{"formula": "Sc4Ru2RhIn", "sg": "R-3m, No. 166", "xc": "ML-r2SCAN", "wavelength of the reflectance dip [nm]": 480}
{"formula": "SrAg2Ge3As6Pd5", "sg": "P21/c", "xc": "ML-r2SCAN", "wavelength of the reflectance dip [nm]": 520}
{"formula": "ordered Sr5Mg0.5Zn2.5AgBi3", "sg": "Amm2, No. 38", "xc": "ML-r2SCAN", "wavelength of the reflectance dip [nm]": 536}
{"formula": "WZnAl4", "sg": "Pmmm", "xc": "ML-r2SCAN", "wavelength of the reflectance dip [nm]": 598}
{"formula": "Y8GeTe3S3", "sg": "R-3m", "xc": "ML-r2SCAN+rVV10", "wavelength of the reflectance dip [nm]": 445}
{"formula": "Hf2MgNb13Pd12", "sg": "Cm, No. 8", "xc": "ML-r2SCAN", "wavelength of the reflectance dip [nm]": 419}
{"formula": "BaSrPdSi3", "sg": "Fmmm, No. 69", "xc": "ML-r2SCAN", "wavelength of the reflectance dip [nm]": 530}
{"formula": "CrRu5Ir6", "sg": "Cmmm, No. 65", "xc": "ML-r2SCAN", "wavelength of the reflectance dip [nm]": 529}
{"formula": "Sr2Cu3CdSb4", "sg": "P-4m2, No. 115", "xc": "ML-r2SCAN", "wavelength of the reflectance dip [nm]": 686}
{"formula": "La12Mg4In2Cu", "sg": "C2/m", "xc": "ML-r2SCAN", "wavelength of the reflectance dip [nm]": 537}
{"formula": "Co2Zn2Al", "sg": "Cmc21", "xc": "ML-r2SCAN", "wavelength of the reflectance dip [nm]": 456}
{"formula": "Pd7Ag4Au", "sg": "P-1, No. 2", "xc": "ML-r2SCAN", "wavelength of the reflectance dip [nm]": 462}